# Surrogate-model predictions for known or invented materials (not calculations)

Calculations on PtCoO$_2$ (01$\bar{1}$2) on top of In$_2$S$_3$ (001) with ML-r2SCAN+rVV10 with HSE06 band edges (remark: this method failed a lab check) yield a barrier height Φ$_{Bn}$ of 0.12 eV.
With ML-r²SCAN, we obtain for La2Fe2O3S2 (I4/mmm) (at 300 K) a lattice contribution to thermal conductivity in the isotopically pure limit of 3.7 W/(m K).